Estimated by a model fitted to DFT

## SiC (space group F-43m), Ti on interstitial sites, q = +3, 3C
ML-r2SCAN results
diffusion barrier: 2.59 eV